Surrogate-model predictions for materials that may not exist (not first-principles results)

crystal & symmetry & system & theory & remark & result \\
\hline
monoclinic ordered NaHg0.5Zn0.5As & P21/m & - & ML-DFT (r2SCAN) & - & heat of formation -0.43 eV/atom \\
crystalline rhodium mononitride electrode on a-HfO2 & - & - & ML-DFT (r2SCAN) & a learned potential made the glass & unrelaxed interfacial separation energy per unit area 1.70 J m⁻² \\
orthorhombic chromium(IV) oxide & Pnma & - & ML-hybrid DFT (HSE06) & - & predicted band gap 0.66 eV \\
amorphous S45Lu32Zr23 oxide & - & - & ML-r2SCAN+rVV10 & a learned potential made the glass & density 5.06 g cm⁻³ \\
Gd2Th2UO10 & R-3m & - & ML-DFT (r2SCAN) & - & mh* 1.93 m0 \\
amorphous SiO2/HfO2 gate stack with 50% Sc–50% V oxide dipole layer & - & - & ML-DFT (r2SCAN) & a learned potential made the glass; this method failed a lab check; the HfO2 is largely crystalline & Vt shift -0.157 V \\
tetragonal BaAg2SbAs & P4/nmm & - & ML-r2SCAN+rVV10 & - & bulk elastic modulus 64 GPa \\
Fm-3m CsF(100) on P-4m2 CdZnTe2(112) [zincblende (110)] & - & - & ML-r2SCAN+rVV10 & this method failed a lab check & ideal work of separation (W_sep) 0.22 J m⁻² \\
orthorhombic Th2ZrNbSb2 & Immm & - & ML-r2SCAN, quasi-harmonic to first order & - & mean linear thermal expansion coefficient at 300 K from r2SCAN 7.8 ×10⁻⁶ K⁻¹ \\
Sc5Ge3 (10-10) grown on δ-NbN (100) & - & - & ML-r2SCAN+rVV10 & this method failed a lab check & ideal work of separation (W_sep) 2.54 J m⁻² \\
ZnAlPS & I4/mmm & - & ML-r2SCANh & - & ε(0) 9.2 \\
Pd6GeIn & P4/mmm & - & ML-DFT (r2SCAN) & - & ωp 3.92 eV \\
triclinic Al8O7Cl8 & P-1 & - & ML-r2SCAN+rVV10 & - & lattice contribution to the thermal conductivity at 300 K (directional average, single isotope per element, r2SCAN + BTE) 6.7 W/m·K \\
bilayer NaCr2O2Br6 & - & - & ML-r2SCAN+rVV10 & this method failed a lab check & work of adhesion (Wad) 0.246 J m⁻² \\
monoclinic SrBi2O4 & C2/m & point defect H_i, growth conditions most conducive to defect formation & ML-r2SCAN+rVV10 with HSE06 band edges & further charges may be stable & energy of defect formation with the Fermi level at the gap centre 0.06 eV \\
Mg2ZnO3 & Cmc21 & - & ML-r2SCAN+U & - & bulk elastic modulus 132 GPa \\